Neural-network predictions for real and hypothetical materials (not first-principles results).

When Ti3Al6V7Fe3W6 (I4/mmm) is calculated with ML-r2SCAN, the bulk elastic modulus is 175 GPa.

We ran ML-r2SCAN on amorphous Sb87Sr13 oxide (remark: a learned potential made the glass) and found that its ΔE$_{f}$ is -1.94 eV/atom.

We ran ML-r2SCAN on AuPt (#166) (remark: without LO-TO splitting) and found that its highest-frequency Γ mode without LO–TO splitting is 181 cm⁻¹.

When the junction between Si$_{1-x}$Ge$_{x}$ (x = 0.5625) and Si$_{1-x}$Ge$_{x}$ (x = 0.8125), pseudomorphic on Si(001) is calculated with ML-HSE06+SOC (remark: this method failed a lab check), the barrier height for holes going from Si$_{0.4375}$Ge$_{0.5625}$ to Si$_{0.1875}$Ge$_{0.8125}$ is -0.26 eV.

We ran ML-r2SCAN on amorphous Ti81Hf11Nb6Al2 (remark: a learned potential made the glass; the modulus is about 15% above a fully relaxed glass's) and found that its elastic modulus is 86 GPa.

When Mo$_{2}$O$_{7}$Sr (#4) is calculated with ML-r2SCAN, the electronic dielectric constant is 2.88.

We ran ML-r2SCAN on MnN$_{2}$Se$_{2}$ (#12) and found that its predicted band gap is 0.06 eV.

When a monoclinic niobium pentoxide (100)/cubic cadmium selenide (110) stack is calculated with ML-r2SCAN+rVV10 (remark: this method failed a lab check), the separation work is 0.35 J m-2.

We ran ML-r2SCAN+rVV10 on AuCdPS$_{4}$ (#82) and found that its formation energy per atom is -0.30 eV/atom.

We ran ML-r2SCAN with HSE06 band edges on a niobium self-interstitial (Nb$_{\mathrm{i}}$) in Nb$_{3}$O$_{18}$Y$_{7}$ (#1) (in the growth environment that most promotes this defect) (remark: further charges may be stable) and found that its E$_{form}$ (E$_{F}$ at midgap) is -0.19 eV.

When the junction between cadmium telluride and CdSe$_{1-x}$Te$_{x}$ (x = 0.9375), pseudomorphic on CdSe$_{0.375}$Te$_{0.625}$(001) is calculated with ML-HSE06+SOC (remark: this method failed a lab check), the barrier height for holes going from CdTe to CdSe$_{0.0625}$Te$_{0.9375}$ is 0.03 eV.

We ran ML-r2SCAN+U and HSE06 on Cr3WO6 (R3) and found that its static dielectric constant is 13.0.

When CN$_{3}$V$_{4}$ (#147) is calculated with ML-HSE06, the predicted band gap is 0.00 eV.

We ran ML-HSE06 on a gallium dopant on a silicon site (GaSi) in BLaO$_{5}$Si (#144) (remark: further charges may be stable) and found that its acceptor ionization energy (0/-) is 0.90 eV.

When a CaRhZn$_{4}$(010) slab (#51) is calculated with ML-r2SCAN+rVV10, the surface energy γ is 1.21 J m-2.

We ran ML-r2SCAN on Mg$_{2}$Y$_{5}$Zn (#140) and found that its formation energy per atom is -0.09 eV/atom.